Source of all values: a machine-learned model estimating the named method's output, not calculations or measurements. Some random noise has been added.

Evaluating the work of separation (relaxed, with the impurity staying on whichever surface gives the lower energy) for the V(110)/Zr-ended 211 MAX-type Zr2SnC(0001) stack with Cl at 0.56 monolayer coverage between the layers (remark: this method has passed no lab check, and failed one on pairs that react) with surrogate r2SCAN+rVV10 gives 0.6 J/m².
Note on a defect pair in rhombohedral LaAlO3 with one Ti atom in place of a host Al atom next to N at a site normally held by O: association energy (energy released on pairing, with all species neutral) with surrogate HSE06 is about 3.6 eV.
The surrogate HSE06 functional places the pairing energy (isolated neutral defects minus neutral pair, positive if bound) for the nearest-neighbour pair of the Mo monovacancy and one Ga atom in place of a host Mo atom in monolayer MoSe2 at about 0.94 eV.
Entry for the As3GeV complex in silicon: surrogate HSE06 total complex binding energy (summed formation energies of the neutral constituents minus that of the neutral cluster) = about 5.31 eV.
According to surrogate HSE06, the pair stabilization energy (energy saved by combining two neutral defects into a neutral complex) for a pair of adjacent defects in Si3N4 comprising an extra Ta atom between lattice sites and the La_Si substitutional defect equals about 7.3 eV.
The surrogate r2SCAN functional places the relaxed interfacial work of separation for a film of Cu(111) on Si-ended X1 oxyorthosilicate-type La2SiO5(010) with S at a dose of 7.3e14 cm^-2 at the interface (remark: not checked against measurements) at about 0.2 J/m².
Next is the Co(0001)/TiO2(101) (rutile structure) interface with 9.3e14 Zr atoms per square centimetre (remark: not checked against measurements), where surrogate r2SCAN puts the work of separation after relaxation at about 2.8 J/m².
Turning to the Be_Ga substitutional defect and one Cr atom in place of a host Ga atom side by side in Ga2O3, the surrogate HSE06 neutral-pair binding energy amounts to 1.4 eV.
As for an interstitial Al atom and an interstitial Li atom on neighbouring sites in cubic BN (remark: all defects neutral), the pairwise binding energy with surrogate HSE06 comes out at 1.46 eV.
Turning to the Sn(100)/B-ended ZrB2(0001) (aluminium diboride structure) junction incorporating 6.2e14 Si atoms per square centimetre (remark: not checked against measurements), the surrogate r2SCAN relaxed film-substrate work of separation amounts to 0.6 J/m2.
In this work, the binding energy (drop in energy from two distant neutral defects to one neutral pair) for one Zn atom in an interstitial position directly beside C substituting for Cu in Cu2O at the surrogate HSE06 level is 1.82 eV.
The short answer is that the surrogate HSE06 interstitial binding energy (relative to the existing neutral cluster and a distant neutral interstitial, positive if bound) for a single Cl interstitial bound to the Se2V complex in silicon is 3.60 eV.
If you need the segregation energy (minimum dopant energy over interface sites minus its energy within the semiconductor) for an interstitial Li atom at the plane of contact between Ta5Si3 and Si(111) (remark: an idealized interface), surrogate r2SCAN gives about -0.6 eV.
